Surrogate-model predictions

Compound & Space group & System & Functional & Pair binding energy for neutral defects (energy released on pairing) [eV] \\
\hline
monoclinic HfO2 & P21/c & Zr on Hf's site next to interstitial K & surrogate HSE06 & 0.36 \\